Formula, Space group, Case, Functional, Result
monoclinic scandium tantalate (ScTaO₄), #13, T = 300 K, ML-r2SCAN meta-GGA, lattice thermal conductivity κ_pure of isotopically pure material 9.6 W/(m·K)
rhombohedral AlSiTe, #166, temperature: 300, ML-r2SCAN+rVV10, "isotope-pure κph at T = 300 K, averaged over directions (BTE, r2SCAN) 26.1 W/(m·K)"
tetragonal Ta₄Ir₅Sb₅, #82, T = 300 K, ML-r2SCAN meta-GGA, lattice thermal conductivity κ_pure of isotopically pure material 13.7 W/(m·K)
orthorhombic Cs₂KScAs₂, #72, T = 300 K, ML-r2SCAN+rVV10, lattice thermal conductivity κ_pure of isotopically pure material 0.98 W/(m·K)
cubic Ba₂PaIrO₆, #225, T = 300 K, ML-r2SCAN meta-GGA, lattice thermal conductivity κ_pure of isotopically pure material 6.4 W/(m·K)
tetragonal barium triselenide (BaSe₃), #113, T = 300 K, ML-r2SCAN+rVV10, lattice thermal conductivity κ_pure of isotopically pure material 1.30 W/(m·K)
trigonal RbPdAsS₄, #159, T = 300 K, ML-r2SCAN+rVV10, lattice thermal conductivity κ_pure of isotopically pure material 0.78 W/(m·K)
tetragonal MgAl₂GeN₄, #121, T = 300 K, ML-r2SCAN meta-GGA, lattice thermal conductivity κ_pure of isotopically pure material 104 W/(m·K)
triclinic BaFe(TeO₄)₂, #2, T = 300 K, ML-r2SCAN+U, lattice thermal conductivity κ_pure of isotopically pure material 2.83 W/(m·K)
triclinic NiIn₂Se₄, #1, temperature: 300, ML-r2SCAN+rVV10, "isotope-pure κph at T = 300 K, averaged over directions (BTE, r2SCAN) 2.24 W/(m·K)"
triclinic H₂₃C₂₁N₂Cl₃O₈, #2, T = 300 K, ML-r2SCAN meta-GGA, lattice thermal conductivity κ_pure of isotopically pure material 1.21 W/(m·K)
tetragonal MgBeSi₂P₄, #82, -, ML-r2SCAN meta-GGA, "isotope-pure κph at T = 300 K, averaged over directions (BTE, r2SCAN) 38 W/(m·K)"